These calculated values have been blurred a little, so none is exact.

The approximate r2SCAN with HSE06 band edges prediction for the barrier height Φ_Bn of PtTe2 on SiGe(001) (remark: this method failed its lab check) is 0.86 eV.
Here the barrier height Φ_Bn for monolayer MoSSe (Se side down) on Ag(100) (remark: this method failed a lab check: a barrier's change between two contacts, against spectra) is given by approximate r2SCAN+rVV10 with HSE06 band edges as about 0.7 eV.
Modelling the PdTe/Ge(110) interface (remark: this method failed its lab check) with approximate r2SCAN with HSE06 band edges, one finds that the barrier height Φ_Bn is 0.51 eV.
At the approximate r2SCAN with hybrid band edges level, the conduction band offset (barrier for electrons) for amorphous Zr₀.₇Ti₀.₃O₁.₇₁N₀.₁₉ in contact with 4H-SiC (remark: a learned potential made the glass; this method failed a lab check: barrier for electrons) is about -0.28 eV.
Modelling the CuAl₂/3C-SiC(001) interface (remark: this method failed its lab check) with approximate r2SCAN with HSE06 band edges, one finds that the barrier height Φ_Bn is about 0.5 eV.
